Output of a DFT surrogate for real and hypothetical materials (not simulated directly).

We ran ML-HSE06 on the (1-11) surface of CaRuF6 (space group P-1) (from the bulk band edges) and found that its ionisation energy is 8.38 eV.

When the (301) surface plane of tetragonal LaRa₃O₄ (space group I4/mcm) is calculated with ML-r2SCAN, the vacuum work function is 2.42 eV.

We ran an ML model of a learned potential on amorphous Sb25Se75 and found that its ρ is 4.95 g cm⁻³.

We ran an ML model of a dielectric-dependent hybrid + spin-orbit coupling on the interface of β-Al₀.₂₅In₀.₂₅Ga₁.₅O₃ with β-(InₓGa₁₋ₓ)₂O₃ (x = 0.125), coherently strained to (−201)-oriented β-Al₁.₅Ga₀.₅O₃ (remark: this method failed a lab check) and found that its VBO (first layer − the second layer) is -0.02 eV.

When β-Ga₂O₃(-201) contacted by ZrRu is calculated with ML-r2SCAN with HSE06 band edges (remark: this method failed a lab check), the E_c − E_F at the interface is -0.20 eV.

We ran ML-r2SCAN+rVV10 with HSE06 band edges on ML BiOBr supported on TiS₂ (remark: this method failed a lab check) and found that its E_c − E_F at the interface is 1.07 eV.

We ran ML-r2SCAN on cubic RuMg₃NO₄ (space group Fd-3m) and found that its α_V/3 at room temperature is 7.7 ×10⁻⁶ K⁻¹.

When the interface of LaGaₓSc₁₋ₓO₃ (x = 0.25) with PbZrO₃, coherently strained to (001)-oriented LaScO₃ is calculated with an ML model of a dielectric-dependent hybrid + spin-orbit coupling (remark: this method failed a lab check), the CBO (second layer − the first layer) is -2.15 eV.

When orthorhombic ZnIn₂Cu₂SiGe₂Pt₆ (space group Amm2) is calculated with ML-r2SCAN, the enthalpy of formation is -0.47 eV per atom.

When a-Hf₀.₃₃La₀.₂₉Zr₀.₂₇Al₀.₁₁O₀.₈₆₃N₀.₆₂₅ is calculated with ML-r2SCAN+rVV10 (remark: a learned potential made the glass), the E_form is -2.78 eV per atom.

When neutral v_{Au} in tetragonal Au₄V (space group I4/m) (Au-rich chemical potentials) is calculated with ML-r2SCAN, the energy of formation is 0.81 eV.

We ran ML-r2SCAN+rVV10 with HSE06 band edges on MgTiO₃(10−14) with a Pt(001) overlayer and found that its E_c − E_F at the interface is 1.87 eV.